{"formula": "HfTiZn3", "sg": "Cmcm", "xc": "ML-r2SCAN meta-GGA", "Re εr at 633 nm wavelength": -1}
{"formula": "monoclinic Pb2AlYO4", "sg": "P2/m", "xc": "ML-r2SCAN meta-GGA", "Re εr at 633 nm wavelength": 1}
{"formula": "orthorhombic Ca4Si3Ga", "sg": "Pmm2", "xc": "ML-r2SCAN meta-GGA", "Re εr at 633 nm wavelength": 10}
{"formula": "hexagonal SrAg2BSe4", "sg": "P6_3/mmc", "xc": "ML-r2SCAN meta-GGA", "Re εr at 633 nm wavelength": 3}
{"formula": "YRu4Pt3", "sg": "R-3m", "xc": "ML-r2SCAN meta-GGA", "Re εr at 633 nm wavelength": -17}
{"formula": "trigonal AuSbPt2Ga2", "sg": "P-3m1", "xc": "ML-r2SCAN meta-GGA", "Re εr at 633 nm wavelength": -11}
{"formula": "orthorhombic SrY7", "sg": "Pmmn", "xc": "ML-r2SCAN meta-GGA", "Re εr at 633 nm wavelength": -1}
{"formula": "monoclinic Ba2PGe2", "sg": "C2/m", "xc": "ML-r2SCAN meta-GGA", "Re εr at 633 nm wavelength": 8}